Task: estimate the ML-HSE06 hybrid DFT result for SrAgNbO4 [Cmcm].
Answer: reflectance below the gap 0.095